Values estimated by a neural network for real and hypothetical materials (not calculations):

| crystal | symmetry | method | remark | highest zone-center phonon [cm⁻¹] |
|---|---|---|---|---|
| RbLuF4 | Cmcm, #63 | ML-r2SCAN | without LO-TO splitting | 531 |